Approximate values from a learned model for known or invented materials (not simulated directly).

When PbTi2SnO6 [R3m] is calculated with ML-GW (G0W0 from r2SCAN), the estimated energy gap is 3.1 eV.
We ran ML-HSE06 on S4 Sn1 Sr2 [No. 11] and found that its estimated energy gap is 2.9 eV.
We ran ML-DD-r2SCANH with spin-orbit coupling on Be2 Cu1 In1 Te4 [No. 82] and found that its estimated energy gap is 1.6 eV.
When PbTlPCl6 [C2/m] is calculated with ML-HSE06, the estimated energy gap is 3.5 eV.
When Er2Hf2SnTe7 [Pca21] is calculated with ML-HSE06 (remark: 4f levels left out), the estimated energy gap is 0.0 eV.
When Cu1 In1 Mg4 Te6 [No. 21] is calculated with ML-DD-r2SCANH with spin-orbit coupling, the estimated energy gap is 2.1 eV.
We ran ML-HSE06 on Ga2 Ge1 Mg1 N4 [No. 121] and found that its estimated energy gap is 3.5 eV.
We ran ML-HSE06 on Cu2 O21 Sm9 Zn1 [No. 20] (remark: 4f levels left out) and found that its estimated energy gap is 0.9 eV.
We ran ML-HSE06+D3 on B12 K9 S14 Sb3 [No. 33] and found that its estimated energy gap is 2.8 eV.
When Np1 O4 Pa1 [No. 166] is calculated with ML-HSE06, the estimated energy gap is 1.4 eV.
We ran ML-HSE06+D3 on Al1 Ga1 Se3 [No. 8] and found that its estimated energy gap is 2.0 eV.
When Bi1 K3 O3 [No. 63] is calculated with ML-HSE06, the estimated energy gap is 3.9 eV.